A fitted model's guesses for possibly hypothetical materials (not simulated directly)

Calculations on the (101) surface of MoBe4 (space group I4/mmm) with ML-r2SCAN yield a work function of 4.7 eV. Calculations on a ScIn(201) slab (space group P4/mmm) with ML-r²SCAN+rVV10 yield a work function of 3.8 eV. With ML-r2SCAN, we obtain for a Mn5Sn(010) slab (space group C2/m) a work function of 4.1 eV. Calculations on the (101) surface of AlGa2NiIr4 (space group P4/mmm) with ML-r2SCAN yield a work function of 4.8 eV.